ML estimates for materials that may not exist

ML-r2SCAN gives the (110) surface of CoGa5 (I4/mcm) a WF of 4.33 eV.
ML-r2SCAN predicts that the (110) surface of Tb2Pd3Cd (Pnma) has a WF of 3.61 eV.
ML-r2SCAN predicts that a (021)-oriented surface of Co3Fe6Mn3Zn11Zr3 (Cmm2, no. 35) has a WF of 4.10 eV.
ML-r2SCAN predicts that the (001) surface of HfSbAs (P4/nmm) has a WF of 5.09 eV.
ML-r2SCAN gives a (10-17)-oriented surface of As2S2Sn (R-3m, no. 166) a WF of 4.95 eV.
ML-r²SCAN+rVV10 gives a (11-22)-oriented surface of GaNi3Si2 (P6/mmm, no. 191) a WF of 4.75 eV.
ML-r2SCAN gives a (0001)-oriented surface of NaP7U2Zr4 (P6_3/mmc, no. 194) a WF of 1.60 eV.
ML-r2SCAN predicts that a (110)-oriented surface of Cd2Hg (I4/mmm, no. 139) has a WF of 4.00 eV.